Surrogate-model predictions

Q: What does estimated r2SCAN+rVV10 give for Be(0001) in contact with berlinite-structured GaPO4(01−12) (remark: this method failed a lab check: a work of adhesion's change between two substrates)?
A: The W_sep is 1.24 J m⁻².

Q: What does estimated r2SCAN+rVV10 give for V2AlC(10-10)/hexagonal La(0001)?
A: The W_sep is 2.2 J m⁻².

Q: What does estimated r2SCAN+rVV10 give for Ti(10-10)/TiC(100)?
A: The W_sep is 4.06 J m⁻².

Task: estimate the estimated r2SCAN+rVV10 result for F-43m BeSe(110) on P42/mnm MgH2(110).
Answer: W_sep 1.03 J m⁻²

Task: estimate the estimated r2SCAN+rVV10 result for Nb2Se3(10-1)/In(001).
Answer: W_sep 0.61 J m⁻²

Task: estimate the estimated r2SCAN+rVV10 result for Ca3Ti2O7(100)/SmSF(001).
Answer: W_sep 1.02 J m⁻²

Q: What does estimated r2SCAN+rVV10 give for ScPt3(100)/HfPdSn(100) (remark: this method failed a lab check: work of separation)?
A: The W_sep is 3.69 J m⁻².

Q: What does estimated r2SCAN+rVV10 give for Cu3VSe4(100)/BaTe3(001)?
A: The W_sep is 0.53 J m⁻².

Q: What does estimated r2SCAN+rVV10 give for ScF3(100)/MgAl2O4(100)?
A: The W_sep is 2.56 J m⁻².

Q: What does estimated r2SCAN+rVV10 give for Fm-3m ScSb(100) on P63/mmc C(0001)?
A: The W_sep is 0.34 J m⁻².

Task: estimate the estimated r2SCAN+rVV10 result for Nd(0001)/CoSi2(111).
Answer: W_sep 3.88 J m⁻²

Task: estimate the estimated r2SCAN+rVV10 result for NiTe2(0001)/RbCl(100) (remark: this method failed a lab check: work of separation).
Answer: W_sep 0.23 J m⁻²